Machine-learning estimates, not calculations

Fm-3m Co2MnGe(100) on P63/mmc Co(0001) by surrogate r2SCAN+rVV10 → separation work 4.7 J/m^2
cubic TiRe (100)/cubic cobalt aluminide (110) interface by surrogate r2SCAN+rVV10 → separation work 4.7 J/m^2
I4/mcm Ta2Ni(211) on Pm-3m ZrRu(110) by surrogate r2SCAN+rVV10 → separation work 4.55 J/m^2
magnesium carbonate (101̄4)–lead (001) interface by surrogate r2SCAN+rVV10 (remark: this method failed a lab check: a work of adhesion's change between two substrates) → ideal work of separation (W_sep) 0.32 J/m^2
cubic SrHg (100)/orthorhombic cobalt monoboride (210) interface by surrogate r2SCAN+rVV10 → separation work 2.67 J/m^2
cubic actinium dihydride (110)/hexagonal Ta₂GaC (0001) interface by surrogate r2SCAN+rVV10 → separation work 1.67 J/m^2
B-ended scandium diboride (112̄1)–gold (001) interface by surrogate r2SCAN+rVV10 (remark: this method has passed no lab check, and failed one on pairs that react) → ideal work of separation (W_sep) 2.79 J/m^2
cubic Ni₃Ge (110)/tetragonal Hf₃Si₂ (110) interface by surrogate r2SCAN+rVV10 → separation work 5.52 J/m^2
hexagonal yttrium disilicide (101̄0)/hexagonal nickel antimonide (101̄1) interface by surrogate r2SCAN+rVV10 → separation work 2.66 J/m^2
hexagonal Ta₄AlC₃ (0001)/tetragonal Cu₂CdGeTe₄ (103) interface by surrogate r2SCAN+rVV10 (remark: this method failed a lab check: work of separation) → separation work 2.83 J/m^2
P-6m2 WC(10-11) on I4/mmm Pt2Si(112) by surrogate r2SCAN+rVV10 → separation work 3.61 J/m^2
Fm-3m Pb(100) on Fm-3m NdS(100) by surrogate r2SCAN+rVV10 → separation work 0.85 J/m^2